Estimated by a model fitted to DFT

ML-estimated r2SCAN+rVV10 predicts that a film of PbSe (100) on ThS$_2$ (100) has a work of separation per unit area of 0.34 J/m^2.